Learned estimates of DFT results for possibly hypothetical materials (not simulated directly)

At the ML-r²SCAN+rVV10 level, Cmcm BaPd(010) on I222 Ag2BaSnSe4(100) (remark: this method failed a lab check) shows an ideal work of separation of 1.00 J/m^2.
According to ML-r²SCAN+rVV10, rhombohedral MoS₂(0001) with a Th(110) overlayer (remark: this method failed a lab check) has an ideal work of separation of 1.46 J/m^2.
At the ML-r²SCAN+rVV10 level, TlAlF₄(001) with a TbNiSb(110) overlayer (remark: this method failed a lab check) shows an ideal work of separation of 0.59 J/m^2.
According to ML-r²SCAN+rVV10, BaSnO₃(100) with a KN₃(112) overlayer (remark: this method failed a lab check) has an ideal work of separation of 0.87 J/m^2.
At the ML-r²SCAN+rVV10 level, P42/nmc HgI2(001) on C2/m SrBi2O4(100) (remark: this method failed a lab check) shows an ideal work of separation of 0.19 J/m^2.
At the ML-r²SCAN+rVV10 level, P63/mmc Mg(0001) on Pbcm PbO(100) (remark: this method failed a lab check) shows an ideal work of separation of 0.30 J/m^2.
According to ML-r²SCAN+rVV10, RbDyO₂(101̄4) with a cubic SrZrO₃(110) overlayer (remark: this method failed a lab check) has an ideal work of separation of 0.99 J/m^2.
According to ML-r²SCAN+rVV10, Fm-3m Ca(111) on P43212 Cu2S(101) (remark: this method failed a lab check) has an ideal work of separation of 2.13 J/m^2.
According to ML-r²SCAN+rVV10, TaP(101) with a TaRu(110) overlayer, lattice match 4 (remark: this method failed a lab check) has an ideal work of separation of 4.34 J/m^2.
According to ML-r²SCAN+rVV10, NaI(110) with a Sr₂SnS₄(100) overlayer (remark: this method failed a lab check) has an ideal work of separation of 0.45 J/m^2.
At the ML-r²SCAN+rVV10 level, Co₂Si(001) with a HgCdO₂(111̄) overlayer (remark: this method failed a lab check) shows an ideal work of separation of 2.21 J/m^2.
According to ML-r²SCAN+rVV10, Ba₂ZnN₂(101) with a BeO(101̄0) overlayer (remark: this method failed a lab check) has an ideal work of separation of 0.69 J/m^2.